Surrogate-model predictions

CaCd2As2(0001)/CdF2(111) by estimated r²SCAN+rVV10 -> work of separation (WoS) 0.53 J/m^2
rhombohedral LaAlO3(10-14)/AlP(110) by estimated r²SCAN+rVV10 -> work of separation (WoS) 2.45 J/m^2
Pnnm OsP2(010) on R-3c Al6Ge5(10-11) by estimated r²SCAN+rVV10 -> work of separation (WoS) 1.89 J/m^2
TiAl3(112)/YSe(100) by estimated r²SCAN+rVV10 -> work of separation (WoS) 1.41 J/m^2
Pnma PtSi(101) on Im-3m Ta(110) by estimated r²SCAN+rVV10 -> work of separation (WoS) 4.27 J/m^2
Zr2Ni(101)/YPt3(100) by estimated r²SCAN+rVV10 -> work of separation (WoS) 5.3 J/m^2
MoB2(01-12)/rhombohedral CuAlO2(01-12) by estimated r²SCAN+rVV10 (remark: this method failed a lab check: work of separation) -> work of separation (WoS) 1.36 J/m^2
Cmcm ScGe(001) on Fm-3m CeO2(111) by estimated r²SCAN+rVV10 (remark: this method failed a lab check: work of separation) -> work of separation (WoS) 1.77 J/m^2
Na(110) on Sn-terminated Ti2SnC(0001) by estimated r²SCAN+rVV10 (remark: this method has passed no lab check, and failed one on pairs that react) -> interfacial cleavage energy 1.4 J/m^2
Co2Si(001)/KAlF4(001) by estimated r²SCAN+rVV10 (remark: this method failed a lab check: work of separation) -> work of separation (WoS) 0.25 J/m^2
TaNi3(010)/Na(110) by estimated r²SCAN+rVV10 -> work of separation (WoS) 1.68 J/m^2
Mo(100)/NbRu(101) by estimated r²SCAN+rVV10 -> work of separation (WoS) 4.91 J/m^2
Fm-3m ZrC(100) on P3121 Se(10-10) by estimated r²SCAN+rVV10 (remark: this method failed a lab check: work of separation) -> work of separation (WoS) 1.14 J/m^2
Pm-3m UO3(100) on R-3m KErS2(10-14) by estimated r²SCAN+rVV10 -> work of separation (WoS) 0.72 J/m^2
Pt(110)/ThNi2(0001) by estimated r²SCAN+rVV10 -> work of separation (WoS) 4.96 J/m^2
Ti5Se4(110)/GaBO3(10-14) by estimated r²SCAN+rVV10 (remark: this method failed a lab check: work of separation) -> work of separation (WoS) 0.81 J/m^2